Machine-learning estimates, not calculations

## cubic BAs [F-43m], Ca on B's site next to O on As's site
surrogate DFT-HSE06 results
pair binding energy for neutral defects (positive means attraction): 2.95 eV

## Si, nitrogen–aluminum defect pair (Nᵢ–Al_Si)
surrogate DFT-HSE06 results
pair binding energy for Al_Si⁻ + Nᵢ⁺ ⇌ (Al_Si-Nᵢ)⁰ (positive means attraction): 1.15 eV

## 4H-SiC [No. 186], nitrogen–arsenic defect pair (Nᵢ–As_C)
ML-estimated DFT-HSE06 results
pair binding energy for Fermi energy at the conduction band edge (positive means attraction): 0.38 eV

## GaAs, lanthanum–arsenic defect pair (La_Ga–As_Ga)
surrogate DFT-HSE06 results
pair binding energy for As_Ga⁰ + La_Ga⁰ ⇌ (As_Ga-La_Ga)⁰ (positive means attraction): 0.27 eV

## beta-Ga₂O₃, lanthanum–aluminum defect pair (La_Ga–Al_Ga)
ML-predicted DFT-HSE06 results
pair binding energy for Al_Ga⁰ + La_Ga⁰ ⇌ (Al_Ga-La_Ga)⁰ (positive means attraction): 0.06 eV

## monoclinic HfO₂, vacancy–lutetium defect pair (V_Hf–Lu_Hf)
estimated DFT-HSE06 results
pair binding energy for Lu_Hf⁻ + V_Hf⁴⁻ ⇌ (Lu_Hf-V_Hf)⁵⁻ (positive means attraction): -0.67 eV

## zinc-blende AlAs [F-43m], Hf on Al's site next to O on As's site
ML-estimated DFT-HSE06 results
pair binding energy for neutral defects (positive means attraction): 1.93 eV

## Ge, chromium–vacancy defect pair (Crᵢ–V_Ge)
surrogate DFT-HSE06 results
remark: shallow levels aren't counted
(0/-) charge transition level above the VBM: 0.18 eV

## diamond (C), nitrogen–germanium defect pair (Nᵢ–Ge_C)
surrogate DFT-HSE06 results
remark: shallow levels aren't counted
(0/-) charge transition level above the VBM: 3.16 eV

## GaN, lithium–beryllium defect pair (Liᵢ–Beᵢ)
ML-DFT-HSE06 results
pair binding energy for Beᵢ²⁺ + Liᵢ⁺ ⇌ (Beᵢ-Liᵢ)³⁺ (positive means attraction): -0.76 eV

## tetragonal rutile SnO₂, tantalum–tantalum defect pair (Ta_Sn–Ta_Sn)
ML-estimated DFT-HSE06 results
pair binding energy for Ta_Sn⁺ + Ta_Sn⁺ ⇌ (Ta_Sn-Ta_Sn)²⁺ (positive means attraction): -0.21 eV

## ZrO₂ [No. 137], interstitial ruthenium diffusion, tetragonal, triply positive
estimated DFT-r2SCAN results
migration barrier: 2.77 eV

## AlN, chromium–lithium defect pair (Crᵢ–Li_Al)
ML-estimated DFT-HSE06 results
remark: shallow levels aren't counted
(2+/+) charge transition level above the VBM: 0.94 eV

## ordered Hf₀.₅Zr₀.₅O₂ [No. 7], manganese–lanthanum defect pair (Mnᵢ–La_Hf), an ordered alloy
estimated DFT-HSE06 results
pair binding energy for La_Hf⁻ + Mnᵢ⁰ ⇌ (La_Hf-Mnᵢ)⁻ (positive means attraction): 0.26 eV

## c-In₂O₃, vacancy–lanthanum defect pair (V_In–La_In)
estimated DFT-HSE06 results
pair binding energy for La_In⁰ + V_In²⁺ ⇌ (La_In-V_In)²⁺ (positive means attraction): 0.93 eV

## C-type Y₂O₃, vacancy–tin defect pair (V_Y–Sn_Y)
estimated DFT-HSE06 results
remark: shallow levels aren't counted
(2+/+) charge transition level above the VBM: 0.66 eV